Neural-network predictions for possibly hypothetical materials (not calculations):

Task: estimate the ML model of a dielectric-dependent hybrid + spin-orbit coupling result for Ba0.5Sr0.5TiO3/BaTi0.25Ge0.75O3, pseudomorphic on BaTiO3(001) (remark: this method failed a lab check).
Answer: CBM of the second layer relative to the first layer -0.24 eV

Q: What does an ML model of a dielectric-dependent hybrid + spin-orbit coupling give for Sr0.5Pb0.5Zr0.25Hf0.75O3/LaScO3 on LaScO3(001) (remark: this method failed a lab check)?
A: The CBM of the second layer relative to the first layer is 1.25 eV.

Task: estimate the ML model of a dielectric-dependent hybrid + spin-orbit coupling result for β-AlGaO3/β-Al0.75In0.5Ga0.75O3, pseudomorphic on β-Ga2O3(010) (remark: this method failed a lab check).
Answer: CBM of the second layer relative to the first layer -1.14 eV

Task: estimate the ML model of a dielectric-dependent hybrid + spin-orbit coupling result for PbSn0.25Ti0.75O3/BaTiO3, pseudomorphic on BiScO3(001) (remark: this method failed a lab check).
Answer: CBM of the second layer relative to the first layer -0.01 eV

Task: estimate the ML model of a dielectric-dependent hybrid + spin-orbit coupling result for β-Al1.5Ga0.5O3/β-AlGaO3 on β-Ga2O3(−201) (remark: this method failed a lab check).
Answer: CBM of the second layer relative to the first layer -0.38 eV

Q: What does an ML model of a dielectric-dependent hybrid + spin-orbit coupling give for β-Al1.25In0.5Ga0.25O3/β-Al0.75In0.25GaO3 on β-Al0.5Ga1.5O3(001) (remark: this method failed a lab check)?
A: The CBM of the second layer relative to the first layer is 0.03 eV.

Task: estimate the ML model of a dielectric-dependent hybrid + spin-orbit coupling result for Ca0.5Pb0.5HfO3/KTaO3, pseudomorphic on KNbO3(001) (remark: this method failed a lab check).
Answer: CBM of the second layer relative to the first layer -1.69 eV

Q: What does an ML model of a dielectric-dependent hybrid + spin-orbit coupling give for Ca0.5Pb0.5Zr0.25Hf0.75O3/SrSnO3, pseudomorphic on Ba0.5Pb0.5Sn0.5Ti0.5O3(001) (remark: this method failed a lab check)?
A: The CBM of the second layer relative to the first layer is -1.84 eV.

Task: estimate the ML model of a dielectric-dependent hybrid + spin-orbit coupling result for LaScO3/PbZr0.75Hf0.25O3, pseudomorphic on La0.5Bi0.5ScO3(001) (remark: this method failed a lab check).
Answer: CBM of the second layer relative to the first layer -2.19 eV

Q: What does an ML model of a dielectric-dependent hybrid + spin-orbit coupling give for Ca0.5Pb0.5SnO3/KTaO3, pseudomorphic on BaSnO3(001) (remark: this method failed a lab check)?
A: The CBM of the second layer relative to the first layer is -0.05 eV.

Task: estimate the ML model of a dielectric-dependent hybrid + spin-orbit coupling result for β-Al1.25In0.5Ga0.25O3/β-Ga2O3, pseudomorphic on β-Al0.5Ga1.5O3(001) (remark: this method failed a lab check).
Answer: CBM of the second layer relative to the first layer -0.39 eV

Task: estimate the ML model of a dielectric-dependent hybrid + spin-orbit coupling result for β-Al0.5In0.25Ga1.25O3/β-Al1.25Ga0.75O3 on β-Ga2O3(001) (remark: this method failed a lab check).
Answer: CBM of the second layer relative to the first layer 0.90 eV

Q: What does an ML model of a dielectric-dependent hybrid + spin-orbit coupling give for La0.5Y0.5Al0.25In0.75O3/LaAl0.25Sc0.75O3 on LaGa0.5Y0.5O3(001) (remark: this method failed a lab check)?
A: The CBM of the second layer relative to the first layer is 0.96 eV.

Q: What does an ML model of a dielectric-dependent hybrid + spin-orbit coupling give for β-Al1.5Y0.25Ga0.25O3/β-Al1.25Ga0.75O3, pseudomorphic on β-Al0.25Ga1.75O3(010) (remark: this method failed a lab check)?
A: The CBM of the second layer relative to the first layer is -0.32 eV.

Task: estimate the ML model of a dielectric-dependent hybrid + spin-orbit coupling result for PbTiO3/YInO3, pseudomorphic on SrTiO3(001) (remark: this method failed a lab check).
Answer: CBM of the second layer relative to the first layer 1.61 eV

Task: estimate the ML model of a dielectric-dependent hybrid + spin-orbit coupling result for CaSnO3/LaAlO3, pseudomorphic on NaTaO3(001) (remark: this method failed a lab check).
Answer: CBM of the second layer relative to the first layer 0.95 eV

Task: estimate the ML model of a dielectric-dependent hybrid + spin-orbit coupling result for Sr0.5Pb0.5SnO3/BaZr0.5Sn0.5O3, pseudomorphic on BaSnO3(001) (remark: this method failed a lab check).
Answer: CBM of the second layer relative to the first layer 2.72 eV

Task: estimate the ML model of a dielectric-dependent hybrid + spin-orbit coupling result for La0.5Y0.5ScO3/Ba0.5Sr0.5Zr0.25Ti0.75O3, pseudomorphic on La0.5Y0.5ScO3(001) (remark: this method failed a lab check).
Answer: CBM of the second layer relative to the first layer -2.70 eV

Task: estimate the ML model of a dielectric-dependent hybrid + spin-orbit coupling result for Ba0.5Ca0.5Zr0.5Hf0.5O3/KTaO3, pseudomorphic on SrTiO3(001) (remark: this method failed a lab check).
Answer: CBM of the second layer relative to the first layer -1.88 eV

Q: What does an ML model of a dielectric-dependent hybrid + spin-orbit coupling give for NaTa0.25Sb0.75O3/NaSbO3, pseudomorphic on LSAT(001) (remark: this method failed a lab check)?
A: The CBM of the second layer relative to the first layer is -1.16 eV.

Q: What does an ML model of a dielectric-dependent hybrid + spin-orbit coupling give for Ba0.5Pb0.5TiO3/KNbO3 on SrSnO3(001) (remark: this method failed a lab check)?
A: The CBM of the second layer relative to the first layer is -0.34 eV.

Q: What does an ML model of a dielectric-dependent hybrid + spin-orbit coupling give for BaZrO3/SrZr0.75Sn0.25O3 on SrZr0.75Sn0.25O3(001) (remark: this method failed a lab check)?
A: The CBM of the second layer relative to the first layer is 0.84 eV.

Q: What does an ML model of a dielectric-dependent hybrid + spin-orbit coupling give for NaSbO3/K0.5Ag0.5TaO3, pseudomorphic on SrHf0.25Ti0.75O3(001) (remark: this method failed a lab check)?
A: The CBM of the second layer relative to the first layer is 1.40 eV.

Task: estimate the ML model of a dielectric-dependent hybrid + spin-orbit coupling result for KTaO3/NaSbO3, pseudomorphic on SrGeO3(001) (remark: this method failed a lab check).
Answer: CBM of the second layer relative to the first layer -0.64 eV

Q: What does an ML model of a dielectric-dependent hybrid + spin-orbit coupling give for β-Al0.5Ga1.5O3/β-Al1.5In0.5O3, pseudomorphic on β-Al1.5In0.5O3(010) (remark: this method failed a lab check)?
A: The CBM of the second layer relative to the first layer is 0.32 eV.

Task: estimate the ML model of a dielectric-dependent hybrid + spin-orbit coupling result for β-AlGaO3/β-Al1.5In0.25Ga0.25O3, pseudomorphic on β-Al1.25Ga0.75O3(010) (remark: this method failed a lab check).
Answer: CBM of the second layer relative to the first layer -0.21 eV

Task: estimate the ML model of a dielectric-dependent hybrid + spin-orbit coupling result for LaAlO3/BaSn0.25Ge0.75O3, pseudomorphic on Sr0.5Pb0.5Ti0.75Ge0.25O3(001) (remark: this method failed a lab check).
Answer: CBM of the second layer relative to the first layer -3.69 eV

Task: estimate the ML model of a dielectric-dependent hybrid + spin-orbit coupling result for Sr0.5Pb0.5TiO3/LaLuO3 on PrScO3(001) (remark: this method failed a lab check).
Answer: CBM of the second layer relative to the first layer 3.47 eV

Q: What does an ML model of a dielectric-dependent hybrid + spin-orbit coupling give for BiAlO3/K0.5Na0.5SbO3, pseudomorphic on GdScO3(001) (remark: this method failed a lab check)?
A: The CBM of the second layer relative to the first layer is -1.58 eV.

Task: estimate the ML model of a dielectric-dependent hybrid + spin-orbit coupling result for β-Al1.25In0.25Ga0.5O3/β-Al0.25Ga1.75O3, pseudomorphic on β-Al0.5Ga1.5O3(−201) (remark: this method failed a lab check).
Answer: CBM of the second layer relative to the first layer -0.58 eV

Task: estimate the ML model of a dielectric-dependent hybrid + spin-orbit coupling result for LaAl0.5Sc0.5O3/SrZr0.25Hf0.75O3, pseudomorphic on K0.5Ag0.5Ta0.5Nb0.5O3(001) (remark: this method failed a lab check).
Answer: CBM of the second layer relative to the first layer -0.60 eV

Task: estimate the ML model of a dielectric-dependent hybrid + spin-orbit coupling result for β-In0.25Ga1.75O3/β-AlGaO3, pseudomorphic on β-Al1.5In0.5O3(001) (remark: this method failed a lab check).
Answer: CBM of the second layer relative to the first layer 1.08 eV